Approximate values from a learned model for materials that may not exist

We ran ML-r²SCAN+rVV10 on TlGaBr4 (P21/c) and found that its distance to the next conduction band is 0.02 eV.
When ordered Ba<sub>0.5</sub>Ca<sub>0.5</sub>AgP (No. 164) is calculated with ML-r2SCAN meta-GGA, the distance to the next conduction band is 0.14 eV.
We ran ML-r²SCAN+rVV10 on C<sub>13</sub>H<sub>7</sub>Br<sub>2</sub>FO<sub>2</sub> (No. 4) and found that its distance to the next conduction band is 0.00 eV.
We ran ML-r²SCAN+rVV10 on C24H12F8U2N6O2 (P-1) and found that its distance to the next conduction band is 0.06 eV.
When Sr3GaSb3 (Pnma) is calculated with ML-r²SCAN+rVV10, the distance to the next conduction band is 0.03 eV.
When BaMnAuSe2 (Pnnm) is calculated with ML-r²SCAN+rVV10, the distance to the next conduction band is 0.07 eV.
When Na3Tl2Ag3O4 (P-1) is calculated with ML-r2SCAN meta-GGA, the distance to the next conduction band is 0.49 eV.
We ran ML-r2SCAN meta-GGA on ordered Li<sub>2</sub>Sn<sub>1.5</sub>Si<sub>0.5</sub>O<sub>5</sub> (No. 1) and found that its distance to the next conduction band is 2.57 eV.
We ran ML-r2SCAN meta-GGA on K1 La1 Mg1 O6 W1 (No. 119) and found that its distance to the next conduction band is 0.21 eV.
We ran ML-r2SCAN meta-GGA on Ba3 F8 Ra1 (No. 221) and found that its distance to the next conduction band is 0.70 eV.
When C13 Li2 Si13 (No. 160) is calculated with ML-r2SCAN meta-GGA, the distance to the next conduction band is 0.49 eV.
We ran ML-r²SCAN+rVV10 on Br1 Ge8 H9 N2 O4 (No. 2) and found that its distance to the next conduction band is 0.15 eV.
We ran ML-r²SCAN+rVV10 on In2 Lu1 Na1 P2 S9 (No. 2) and found that its distance to the next conduction band is 0.15 eV.
We ran ML-r2SCAN meta-GGA on Ba1 O6 Pa1 Ra1 Sc1 (No. 2) and found that its distance to the next conduction band is 0.08 eV.
We ran ML-r2SCAN meta-GGA on Ca1 Hf2 O8 W1 (No. 65) and found that its distance to the next conduction band is 0.42 eV.
When GaGeTe (gallium germanium telluride) (No. 166) is calculated with ML-r²SCAN+rVV10, the distance to the next conduction band is 0.31 eV.